Estimates from a network trained on simulations (not first-principles results)

According to ML-r2SCAN+rVV10, C8H8Cl2N4Pd (P-1, triclinic) has a hole mass of 9 m_e. According to ML-r2SCAN+D3, a-Si27Te49Se24 (remark: a learned potential made the glass) has a predicted gap without tail states of 1.5 eV. At the ML-r2SCAN+U level, Li4CrF6 (P21/c) shows a predicted band gap of 2.3 eV. At the ML-r2SCAN with HSE06 band edges level, a germanium-for-selenium substitution in RbNi2Se3 (P-3m1, trigonal) (remark: further charges may be stable) shows a transition level above valence band (0/-1) of 1.0 eV. According to ML-r2SCAN, averaged at 300 K, over all directions, Sr4ThO2(O2)4 (I4/m, tetragonal) has a mean hole mass of 4 mₑ. According to ML-hybrid DFT (HSE06), the (001) surface of Sr2NbGeSe4BrO14 (P2/m) (from the bulk band edges) has an ionization potential of 7.3 eV. According to ML-DFT (r2SCAN), NaDyP4O12 (C2/c, monoclinic) (temperature: 300 K) has an isotopically pure lattice thermal conductivity of 1.8 W/(m K). At the ML-DFT (r2SCAN) level, V deposited on O-terminated diamond(110) shows an interface energy of -4.5 J/m². At the ML-DFT (r2SCAN) level, Y2ZrAlN (P4/mmm, tetragonal) shows a resistivity at 300 K of 36 μΩ cm. According to ML-DFT (r2SCAN), Cu3Zn5 (Cmmm, orthorhombic) has a bulk modulus of 126 GPa. At the ML-DFT (r2SCAN) level, a (0001)-oriented SrZr4(PO4)6 surface (R-3, rhombohedral) (from the bulk band edges) shows an ionization potential of 8.2 eV. At the ML-r2SCAN+U level, ScRhTiO6 (P4_2nm, tetragonal) shows a formation energy of -2.5 eV/atom.